Estimates, from a fitted model

For each compound: ML-estimated volume per atom [Å³/atom]; ML-estimated rigidity [GPa]; ML-estimated bulk modulus [gigapascals]; ML-estimated highest phonon frequency [cm⁻¹]
Cs3LuGe3O9, 18.34 28 55 879
CsGaH8N4, 11.24 14 23.6 3282
Se1.85S0.15O5, 15.31 11 22.0 1137
CuZnV4O8 (Fd-3m, #227), 10.53 60 179 723
Sc2Mo4W, 17.40 73 184 328
Al2HgNa6O12P2, 12.35 32 67 1105
AlFeInSe4 (I-4, #82), 25.3 20 39.6 353
Li3Ag3W2O6F6, 12.28 18 61 917
SrGa2H14N2, 11.46 10 14.0 2404
Sr2Si2Ag2S7, 22.5 23 45.8 539
SrLuSb4S7, 24.7 22 40.6 311
La2Cr2O9, 14.06 32 90 944
NaEuSe2O7, 14.03 26 55 873
Cu0.837Co0.093Cd2.15In0.93Se4, 26.3 18 52 222
ZrCoGe, 15.46 90 157 300
TbCu4Al8, 15.39 66 110 372
Ca3Rh2Ge3O12, 11.64 72 150 786
Nb5GaSi3, 15.79 110 187 460
Bi2SbO2, 20.7 26 65 418
SbH8PS, 14.24 5.3 8.6 2769
EuSn3Ba5Cl25, 28.7 10 21.9 325
ZnIn2As4Sn, 26.5 31 59 236
Ba2CuSe3, 29.0 21 43.6 198
ErS3, 20.7 30 56 479